Task: estimate the ML-r2SCAN result for the GaSb(110)–Sm interface.
Answer: interface energy E_int -2.77 J/m²

Task: estimate the ML-r2SCAN result for the GaN(0001)–Y3Ge5 interface.
Answer: interface energy E_int 0.81 J/m²

Q: What does ML-r2SCAN give for the Si(110)–LaS interface, with Al segregated at the interface?
A: The interface energy E_int is 0.94 J/m².

Task: estimate the ML-r2SCAN result for the GaSb(110)–ZrNi2Si2 interface.
Answer: interface energy E_int 1.12 J/m²